formula, method, remark, interface separation energy [J m⁻²]
film of orthorhombic RuB2 (110) on cubic ZnS (110), ML-r2SCAN+rVV10, this method failed a lab check, 1.19
film of rhombohedral Ga2O3 (01-12) on orthorhombic ScAlO3 (100), ML-r2SCAN+rVV10, this method failed a lab check, 2.37
film of cubic AlAs (111)A on cubic PrH2 (111), ML-r2SCAN+rVV10, this method failed a lab check, 1.67
P63/mmc Mg(0001) on R-3m CuGaO2(01-12), ML-r2SCAN+rVV10, this method failed a lab check, 1.09
film of rhombohedral double perovskite Ba2BiSbO6 (11-20) on trigonal Mg3Sb2 (10-11), ML-r2SCAN+rVV10, this method failed a lab check, 1.04
"film of rhombohedral KNdTe2 (10-14) on cubic ZnTe (100), fit 2", ML-r2SCAN+rVV10, this method failed a lab check, 0.60
film of hexagonal Ti2InN (0001) on hexagonal Ta2GaC (0001), ML-r2SCAN+rVV10, this method failed a lab check, 5.46
"R-3m MgAl2Se4(0001) on R-3m Sb2Te2Se(0001), fit 2", ML-r2SCAN+rVV10, this method failed a lab check, 0.23
film of cubic CdF2 (110) on rhombohedral SrNiF6 (11-20), ML-r2SCAN+rVV10, this method failed a lab check, 0.47
"film of cubic NaCl (100) on hexagonal NbB2 (10-11), fit 2", ML-r2SCAN+rVV10, this method failed a lab check, 0.46
P4/mmm MnPd(001) on Cmcm Ta3N5(001), ML-r2SCAN+rVV10, this method failed a lab check, 2.32
film of body-centered cubic Li (111) on rhombohedral MgB9N (0001), ML-r2SCAN+rVV10, this method failed a lab check, 2.36
film of tetragonal Sr2TiO4 (001) on monoclinic SrBi2O4 (100), ML-r2SCAN+rVV10, this method failed a lab check, 0.42
film of orthorhombic WTe2 (001) on orthorhombic YF3 (010), ML-r2SCAN+rVV10, this method failed a lab check, 0.26
"film of face-centered cubic Au (111) on tetragonal CuInSe2 (110), fit 2", ML-r2SCAN+rVV10, this method failed a lab check, 1.00
film of orthorhombic Sr3P4 (010) on cubic InP (111)B, ML-r2SCAN+rVV10, this method failed a lab check, 1.11
film of Mn5Si3-type Ti5Si3 (0001) on body-centered cubic W (110), ML-r2SCAN+rVV10, this method failed a lab check, 4.73
film of hexagonal Zr (10-10) on monoclinic AlGa3N4 (010) [wurtzite (11-20)], ML-r2SCAN+rVV10, this method failed a lab check, 3.44
film of cubic RbI (110) on orthorhombic AlGaN2 (010) [wurtzite (10-10)], ML-r2SCAN+rVV10, this method failed a lab check, 0.51
film of trigonal Ti3O (10-10) on rhombohedral In5Cl9 (10-11), ML-r2SCAN+rVV10, this method failed a lab check, 2.18
film of cubic NaCl (110) on tetragonal ScVO4 (101), ML-r2SCAN+rVV10, this method failed a lab check, 0.70
"P4/mmm MnPt(001) on Fm-3m CaO(100), fit 2", ML-r2SCAN+rVV10, this method failed a lab check, 1.15
film of tetragonal Cr5B3 (001) on trigonal SnS2 (0001), ML-r2SCAN+rVV10, this method failed a lab check, 3.96
film of tetragonal TaAs (001) on zinc-blende BN (110), ML-r2SCAN+rVV10, this method failed a lab check, 3.03
film of trigonal SiTe2 (10-10) on cubic CsF (100), ML-r2SCAN+rVV10, this method failed a lab check, 0.16
"film of tetragonal Sn (101) on tetragonal Zr2Ni (110), fit 4", ML-r2SCAN+rVV10, this method failed a lab check, 3.16
film of orthorhombic ScGe (001) on orthorhombic Ta3I7 (001), ML-r2SCAN+rVV10, this method failed a lab check, 0.42
film of orthorhombic BiTaO4 (010) on tetragonal ScVO4 (110), ML-r2SCAN+rVV10, this method failed a lab check, 0.33
P-4m2 AlGaAs2(100) [zincblende (110)] on Fm-3m Mg2Ge(110), ML-r2SCAN+rVV10, this method failed a lab check, 1.38
film of fcc Ni (100) on B1 MgO (100), ML-r2SCAN+rVV10, this method failed a lab check, 1.10
"P21/m PbTi3O7(001) on I-4 Ni3P(100), fit 3", ML-r2SCAN+rVV10, this method failed a lab check, 1.41
P42/nmc HfO2(100) on C2/m CoGe(110), ML-r2SCAN+rVV10, this method failed a lab check, 1.67